compound  functional  remark  work of separation [J/m²]
Pd(001) on a Li2SiO3(100) substrate  ML-r2SCAN+rVV10  this method failed a lab check  0.71
K(110) on a diamond-structured C(110) substrate  ML-r2SCAN+rVV10  this method failed a lab check  1.47
Cd(0001) on a CoSi(001) substrate  ML-r2SCAN+rVV10  this method failed a lab check  1.69
Rh(001) on a V2C(110) substrate  ML-r2SCAN+rVV10  this method failed a lab check  5.30
Nb(110) on a Zr-terminated ZrB2(0001) substrate  ML-r2SCAN+rVV10  this method failed a lab check  4.26
Zn(0001) on a LiF(001) substrate  ML-r2SCAN+rVV10  this method failed a lab check  0.28
Zn(0001) on a MoB(110) substrate  ML-r2SCAN+rVV10  this method failed a lab check  2.25
K(110) on In2O3(11−20) (corundum structure)  ML-r2SCAN+rVV10  this method failed a lab check  1.26
Pt(111) on a Co-terminated CoSi(111) substrate  ML-r2SCAN+rVV10  this method failed a lab check  3.95
Ru(0001) on TaN-ended Ta2N(11−21) (ε-Fe2N structure)  ML-r2SCAN+rVV10  this method failed a lab check  4.96
Ce(001) on an anatase-structured TiO2(001) substrate  ML-r2SCAN+rVV10  this method failed a lab check  2.44
Ni(111) on a ZnWO4(010) substrate  ML-r2SCAN+rVV10  this method failed a lab check  1.15